Learned estimates of DFT results for materials that may not exist.

Calculations on BaSi2Te2S11 (Ima2, No. 46) with ML-DD-r²SCANH with spin-orbit coupling yield an offset of the lowest direct gap above the band gap computed with DD-r²SCANH of 0.049 eV.